# Machine-learning estimates for known or invented materials (not simulated directly)

According to ML-DFT (r2SCAN), In2SnO4 (space group No. 227) has a clamped-ion dielectric permittivity ε(∞) of 5.08.